Machine-learning estimates, not calculations

crystal & symmetry & case & theory & remark & result \\
\hline
wurtzite GaN & - & Te on the N sublattice paired with the P-on-N substitution at nearest-neighbour distance & surrogate HSE06 & shallow levels aren't counted & E(+2/+1) − E_VBM 0.54 eV \\
monoclinic HfO2 & - & W on Hf's site next to interstitial Fe & ML-HSE06 & - & E_B (neutral) 0.42 eV \\
α-Al2O3 & - & Li occupying one Al site adjacent to the Fe_Al substitutional defect & ML-predicted HSE06 & shallow levels aren't counted & transition level above valence band (-1/-2) 2.14 eV \\
β-Si3N4 & - & Be_i defect adjacent to one H atom in an interstitial position & surrogate HSE06 & - & E_B (neutral) 2.25 eV \\
alpha-quartz SiO2 & P3221 & Al_Si substitution paired with Nb substituting for Si & ML-HSE06 & - & binding energy with pair and constituents neutral 4.39 eV \\
monoclinic ZrO2 & - & Zn on interstitial sites, q = +2 & ML-HSE06 & - & migration barrier 2.19 eV \\
β-Ga2O3 & - & extra O atom between lattice sites as a nearest neighbour of the Li_Ga substitutional defect & ML-HSE06 & - & pair binding energy at total charge 0 1.99 eV \\